Estimated by a model fitted to DFT

crystal  case  theory  remark  result
2H-WSe2  pair made of substitutional beryllium on the tungsten site and substitutional gallium on the tungsten site (Be_W–Ga_W)  ML-predicted DFT-HSE06  shallow levels aren't counted  transition level above valence band (0/-1) 0.32 eV
zinc-blende CdTe  pair made of nickel in an interstitial position and vanadium in an interstitial position  ML-estimated DFT-HSE06  shallow levels aren't counted  transition level above valence band (+1/0) 1.38 eV
4H-SiC  pair made of substitutional lutetium on the carbon site and substitutional oxygen on the carbon site (Lu_C–O_C)  estimated DFT-HSE06  shallow levels aren't counted  transition level above valence band (0/-1) 2.44 eV
2H-AlN  pair made of substitutional boron on the aluminum site and substitutional tungsten on the aluminum site (B_Al–W_Al)  ML-DFT-HSE06  shallow levels aren't counted  transition level above valence band (+1/0) 3.91 eV